Approximate values from a learned model for real and hypothetical materials (not calculations):

We ran ML-r²SCAN+rVV10 on Pd(111) on GaN(11−20) (wurtzite structure) (remark: this method failed a lab check) and found that its W_sep is 2.25 J/m2.

We ran ML-hybrid DFT (HSE06) on CaLu12V6Sb2O33 in Cc and found that its high-frequency relative permittivity is 4.29.

When SrCaHgP2 in Cmc2_1 is calculated with ML-r²SCAN+rVV10, the formation energy per atom is -1.03 eV per atom.

When copper(111) (Fm-3m) deposited on gallium arsenide (110) (F-43m), fit 3 is calculated with ML-r²SCAN+rVV10 (remark: this method failed a lab check), the W_sep is 1.66 J/m2.

We ran ML-r²SCAN+rVV10 on glassy Si0.7Ge0.21Sr0.09O1.91 (remark: a learned potential made the glass) and found that its formation energy per atom is -2.74 eV per atom.

We ran ML-HSE06 with spin–orbit coupling on the In0.6875Ga0.3125As0.8125P0.1875/In0.4375Al0.125Ga0.4375As interface, (001) orientation, at the in-plane lattice constant of InAs (remark: this method failed a lab check) and found that its CBM of In0.4375Al0.125Ga0.4375As relative to In0.6875Ga0.3125As0.8125P0.1875 is 0.14 eV.

When AuPd8Cu2 in C2/m is calculated with ML-DFT (r2SCAN), the bulk modulus is 177 GPa.

When Sc6Co8Ir8Si7 in Fm-3m is calculated with ML-DFT (r2SCAN), the bulk modulus is 199 GPa.